| formula | symmetry | system | method | remark | result |
|---|---|---|---|---|---|
| YIn3 on CdTe (001) | - | - | ML-r²SCAN | - | interfacial energy -0.12 J m⁻² |
| Ho1 Pt2 Se9 | P63mc | neutral selenium vacancy (V_Se), Se-rich | ML-r²SCAN | - | E_f 0.55 eV |
| Al4 Au5 Ba5 Sr4 Zn1 | P1 | - | ML-r²SCAN | - | plasma frequency 1.82 eV |
| Bi1 O3 Y1 | R3c | iron dopant on an yttrium site (Fe_Y) | ML-HSE | further charges may be stable | transition level ε(0/+) measured from the VBM 0.55 eV |
| Cr1 Mn1 O7 Zr1 | P-3 | - | ML-r2SCAN+U | - | m_e* 4.1 mₑ |
| MgCN2 (01-12)/Bi12GeO20 (100) heterojunction | - | - | ML-r2SCAN+rVV10 with HSE06 band edges | - | valence band offset E_v(MgCN2) − E_v(Bi12GeO20) 0.72 eV |
| Ga1 Gd4 S9 Sb1 | Aea2 | - | ML-DD-r2SCANH with spin-orbit coupling | - | predicted band gap 3.24 eV |
| Tl in contact with a-Al2O3 | - | - | ML-r²SCAN | a learned potential made the glass; this method failed a lab check | effective metal work function 3.74 eV |
| amorphous Ge46Si3Te32Se19 | - | - | ML-r²SCAN | a learned potential made the glass | static dielectric constant ε_0 25.1 |
| amorphous Mg–As–Se–S (13 at.% Mg, 35 at.% As, 36 at.% Se and 16 at.% S) | - | - | ML-r2SCAN with HSE06's shift | a learned potential made the glass; this method failed a lab check | predicted E_Tauc 1.84 eV |
| Cr(110) on InTaO4(010) (wolframite structure) | - | - | ML-r2SCAN+rVV10 with HSE06 band edges | - | electron Schottky barrier 1.14 eV |
| Au3 Pd4 Sc1(1 1 6) surface | I4/mmm | - | ML-r²SCAN | - | E_vac − E_F 4.75 eV |
| amorphous SiTiTaOx (Si:Ti:Ta = 68:17:15) | - | - | an ML model of a learned potential | - | volumetric mass density 3.08 g/cm3 |
| Ca7TiN6 | Ibam | - | ML-r²SCAN | - | predicted band gap 1.78 eV |
| YPt2 (100) contact to CsO (011) | - | - | ML-r2SCAN+rVV10 with HSE06 band edges | this method failed a lab check | electron Schottky barrier 1.61 eV |
| Ba2 Nb1 O1 S3 | Immm | - | ML-r²SCAN | - | predicted band gap 0.00 eV |
| Al3 P5 Sn1 Zn1(0 0 1) surface | P1 | - | ML-r2SCAN+rVV10 | - | ionization potential (IP) 5.61 eV |
| MnAs (10-10) contact to Bi2Te3 (0001) | - | - | ML-r2SCAN+rVV10 with HSE06 band edges | this method failed a lab check | electron Schottky barrier -0.60 eV |
| Te | P3121 | interstitial hydrogen (H_i) | ML-r2SCAN+rVV10 with HSE06 band edges | further charges may be stable | transition level ε(0/+) measured from the VBM 0.53 eV |
| Cd7 Hg1 Mg2 Te10 | P321 | - | ML-r2SCAN+rVV10 | - | K_0 40.3 GPa |
| amorphous Hf63La32Al5 oxide | - | - | ML-r2SCAN+rVV10 | a learned potential made the glass | volumetric mass density 8.05 g/cm3 |
| As4 Ba3 P2 Sr3 | P-62m | at T = 300 K | ML-r2SCAN+rVV10 | - | isotope-pure lattice thermal conductivity (LTC) 2.58 W/m-K |
| AlAs/MgSe heterostructure, coherently strained to (001)-oriented Si0.5Ge0.5 | - | - | ML-HSE06 with spin–orbit coupling | this method failed a lab check | valence band offset E_v(AlAs) − E_v(MgSe) 1.43 eV |
| C1 Ga24 O48 Ti5(1 0 1) surface | P2/m | - | ML-r²SCAN | - | ionization potential (IP) 7.69 eV |
| 1L Bi2Te3 contacted by Pd (100) | - | - | ML-r2SCAN+rVV10 | - | unrelaxed separation energy per unit area 2.42 J m⁻² |
| V3W3Se10 | C2/m | - | ML-r²SCAN | - | formation enthalpy -0.72 eV per atom |
| amorphous Na47Si41P12 oxide | - | - | ML-r2SCAN+rVV10 | a learned potential made the glass | volumetric mass density 2.43 g/cm3 |
| Ir | Fm-3m | isolated Sb solute atom | ML-r²SCAN | - | enthalpy of solution from the pure element 1.31 eV |
| GaAs (100)/KErTe2 (10-11) heterojunction | - | - | ML-r2SCAN+rVV10 with HSE06 band edges | 4f levels left out | valence band offset E_v(GaAs) − E_v(KErTe2) 0.60 eV |
| Hf | P63/mmc | isolated Al solute atom | ML-r²SCAN | - | enthalpy of solution from the pure element -0.63 eV |
| K2 Li1 O4 V1 | P21/c | - | ML-r²SCAN | - | electronic dielectric constant 2.72 |
| In0.4375Ga0.5625As0.9375Sb0.0625/Ga0.0625In0.9375As heterostructure, coherently strained to (001)-oriented InP | - | - | ML-HSE06 with spin–orbit coupling | this method failed a lab check | conduction band offset E_c(In0.9375Ga0.0625As) − E_c(In0.4375Ga0.5625As0.9375Sb0.0625) -0.17 eV |